Approximate values from a learned model

Compound; Space group; Case; Theory; Result
monoclinic Ba1 Ga1 S4 Sb1; P2_1/m; -; ML-DFT-r2SCAN; r2SCAN-BTE orientationally averaged lattice thermal conductivity at 300 K in the isotopically pure limit 1.0 W/(m·K)
monoclinic Cs4 K2 Te9 Zn6; C2/m; temperature: 300; ML-r²SCAN+rVV10; r2SCAN-BTE orientationally averaged lattice thermal conductivity at 300 K in the isotopically pure limit 0.5 W/(m·K)
orthorhombic Be3 Ge4 Mg3 Sb12 Si2; Cmme; -; ML-DFT-r2SCAN; r2SCAN-BTE orientationally averaged lattice thermal conductivity at 300 K in the isotopically pure limit 9 W/(m·K)
rhombohedral As2 Mn1 Se4; R-3m; -; ML-DFT-r2SCAN; r2SCAN-BTE orientationally averaged lattice thermal conductivity at 300 K in the isotopically pure limit 1.9 W/(m·K)
monoclinic Ag2 C1 S4 Zn1; Pc; calculated at 300 K; ML-DFT-r2SCAN; isotopically pure lattice thermal conductivity 0.5 W/(m·K)
orthorhombic H2 O6 P2 Rb1 V1; Cmc2_1; calculated at 300 K; ML-r²SCAN+U; isotopically pure lattice thermal conductivity 1.9 W/(m·K)
orthorhombic Ga1 O4 V1; C222_1; calculated at 300 K; ML-DFT-r2SCAN; isotopically pure lattice thermal conductivity 2.4 W/(m·K)
hexagonal Cs4 Gd3 Pr1 S8; P6_3/mmc; calculated at 300 K; ML-r²SCAN+rVV10; isotopically pure lattice thermal conductivity 2.3 W/(m·K)